None of the values below was calculated or measured; each is a machine-learned estimate of what the named method would yield. Some random noise has been added.

Method: ML-HSE06; property: neutral-pair binding energy (positive when the pair is more stable than its separate neutral parts); structure: the 1NN complex of the Cd-on-Si substitution with the Fe_Ge substitutional defect in SiGe; value: 0.21 eV.
The ML-HSE06 data give the pairwise binding energy for a defect pair in silicon with the Cr-on-Si substitution next to Ag on the Si sublattice (remark: all defects neutral) as 0.9 eV.
The predicted work of adhesion (energy per area to part the interface into relaxed surfaces, leaving the impurity where the energy is lower) for a layer of Al(111) on a substrate of HfO2(101) (tetragonal zirconia structure) with 3/4 ML of S sandwiched between them (remark: not checked against measurements), using ML-r2SCAN, is about 0.68 J/m².
We report the ML-HSE06 binding energy (cost of moving the two defects far apart, all species neutral) for the nearest-neighbour configuration of one Br atom in place of a host O atom and the Si-on-Sn substitution in SnO as 0.7 eV.
For an extra Pd atom between lattice sites held at a vacancy whose nearest neighbours include one Bi in silicon, we find the ML-HSE06 attachment energy (one extra neutral interstitial joining a neutral cluster, positive if bound) to be 3.21 eV.
What does ML-r2SCAN give for the solute segregation energy (energy with the dopant at its preferred interface site less that with it in the semiconductor) of an interface between HfC and SiGe(001) containing vanadium at an interstitial site (remark: an idealized interface)? -1.9 eV.
Here the work of separation for Ag(111) on fluorite-type CoSi2(111) with C at a coverage of 3/4 ML where the two meet (remark: this method has passed no lab check, and failed one on pairs that react) is given by ML-r2SCAN+rVV10 as about 1.1 J/m².
ML-r2SCAN puts the impurity-modified work of separation for the Ca(111)/Al-ended 211 MAX-type Ti2AlC(0001) junction incorporating 6.2 P atoms per square nanometre (remark: not checked against measurements) at about 1.49 J/m2.
According to ML-HSE06, the binding energy (energy released when two neutral defects form a neutral pair) for substitutional Br on the O site immediately neighbouring the Ru interstitial in Sc2O3 equals -0.45 eV.
Density functional theory with ML-HSE06 puts the defect-defect binding energy for a pair of adjacent defects in SnO2 comprising the F_i defect and the Ba_Sn substitutional defect (remark: all defects neutral) at 1.1 eV.
If ML-HSE06 is used for CdTe with the Bi-on-Te substitution sitting right next to Se occupying one Te site, the resulting neutral-state binding energy is about 0.4 eV.
With ML-r2SCAN, the segregation energy per dopant atom for the Nb5Si3 (relaxed from COD 1528784)/SiGe(001) interface with the Mg-on-Si substitution (remark: an idealized interface) is -1.72 eV.
The entry for the Yb/Si(001) interface with Ge on a host lattice site (remark: an idealized interface) records the ML-r2SCAN bulk-to-interface transfer energy (dopant energy at the best interface site minus that in the semiconductor) as 0.08 eV.
ML-HSE06 | a defect pair in Si3N4 with S substituting for N next to a vacant N site | neutral complex binding energy | about 1.56 eV
System: the Ru interstitial at an interface site in the PtGe2/Ge(111) stack (remark: an idealized interface); functional: ML-r2SCAN; segregation energy per atom (most stable interface position minus a position inside the semiconductor): -2.8 eV.
